Estimates, from a fitted model

# ML-estimated unit-cell parameter c [nm]
Pd0.96TeAs0.04 [P63/mmc, #194] 0.747
SrMgH4 [I41/a, #88] 0.767
Zn7Pt3 [P63/mmc, #194] 0.767
HfFe0.17Sn1.83 [P63/mmc, #194] 0.851
Cs2NiF4 [I4/mmm] 1.584
GaSI [P4/nmm, #129] 0.943
P5O2 [R-3m] 0.997
Ge0.59Sn0.41Te [R3m, #160] 1.435